Values estimated by a neural network.

When Ge1 Li1 O4 Y1 (C2/c) is calculated with ML-r2SCAN meta-GGA, the C<sub>66</sub> is 46.9 GPa. We ran ML-r2SCAN meta-GGA on tetragonal Sr<sub>5</sub>Mg<sub>3</sub>Zn<sub>8</sub>Ga (I4<sub>1</sub>/a) and found that its C<sub>66</sub> is 21.5 GPa. When tetragonal Zr<sub>2</sub>RuRh<sub>3</sub>Si<sub>4</sub> (P-4m2) is calculated with ML-r2SCAN meta-GGA, the C<sub>66</sub> is 123.1 GPa. We ran ML-r2SCAN+U on monoclinic NiIn<sub>2</sub>TeO<sub>6</sub> (C2/c) and found that its C<sub>66</sub> is 34.7 GPa. We ran ML-r2SCAN meta-GGA on orthorhombic Zn<sub>10</sub>AgSn<sub>6</sub>RhAu<sub>12</sub> (Pmm2) and found that its C<sub>66</sub> is 28.3 GPa. When monoclinic Sr<sub>2</sub>PtGaN (P2<sub>1</sub>/m) is calculated with ML-r2SCAN meta-GGA, the C<sub>66</sub> is 18.4 GPa. When Na2ZnCrF7 (P-1) is calculated with ML-r2SCAN+U, the C<sub>66</sub> is 34.5 GPa. When tetragonal YZrAs (I4/mmm) is calculated with ML-r2SCAN meta-GGA, the C<sub>66</sub> is 77.4 GPa. We ran ML-r2SCAN meta-GGA on tetragonal CdInGe<sub>2</sub>As<sub>4</sub> (I-42m) and found that its C<sub>66</sub> is 18.7 GPa. We ran ML-r2SCAN meta-GGA on monoclinic Y<sub>4</sub>Ni<sub>6</sub>Al<sub>23</sub> (C2/m) and found that its C<sub>66</sub> is 79.5 GPa. We ran ML-r2SCAN+rVV10 on Ce2MnSe4 (P21) and found that its C<sub>66</sub> is 27.5 GPa. When tetragonal Na<sub>2</sub>MnBiSe<sub>4</sub> (I-42m) is calculated with ML-r2SCAN meta-GGA, the C<sub>66</sub> is 14.8 GPa. We ran ML-r2SCAN+rVV10 on orthorhombic TiBi<sub>2</sub>As<sub>3</sub> (Immm) and found that its C<sub>66</sub> is 31.5 GPa. We ran ML-r2SCAN meta-GGA on Cu3O2S (Imm2) and found that its C<sub>66</sub> is 17.5 GPa. We ran ML-r2SCAN meta-GGA on tetragonal Ca<sub>2</sub>LaAg<sub>3</sub>Al<sub>4</sub> (P-4m2) and found that its C<sub>66</sub> is 26.6 GPa. We ran ML-r2SCAN meta-GGA on LaNiRhGe2 (Ibam) and found that its C<sub>66</sub> is 60.9 GPa. We ran ML-r2SCAN meta-GGA on orthorhombic Ba<sub>2</sub>B<sub>2</sub>Ge (Fdd2) and found that its C<sub>66</sub> is 21.5 GPa. We ran ML-r2SCAN meta-GGA on BaNa2TaP4H2O15 (P21/c) and found that its C<sub>66</sub> is 28.0 GPa. We ran ML-r2SCAN+rVV10 and r2SCAN on monoclinic Ag<sub>2</sub>MgSnSe<sub>2</sub>S<sub>2</sub> (C2) and found that its C<sub>66</sub> is 18.6 GPa. When monoclinic BiRh<sub>3</sub>O<sub>6</sub> (C2/m) is calculated with ML-r2SCAN meta-GGA, the C<sub>66</sub> is 79.1 GPa. When triclinic La<sub>5</sub>Co<sub>2</sub>O<sub>12</sub> (P1) is calculated with ML-r2SCAN+U, the C<sub>66</sub> is 54.8 GPa. We ran ML-r2SCAN meta-GGA on Ca2Mg3V2Zn12Cu4 (Cc) and found that its C<sub>66</sub> is 43.8 GPa. When tetragonal LaRh<sub>2</sub>GeAs (I4mm) is calculated with ML-r2SCAN meta-GGA, the C<sub>66</sub> is 66.8 GPa. We ran ML-r2SCAN meta-GGA on orthorhombic Y<sub>2</sub>In<sub>3</sub>Ir<sub>2</sub>B<sub>4</sub> (Fmmm) and found that its C<sub>66</sub> is 57.3 GPa.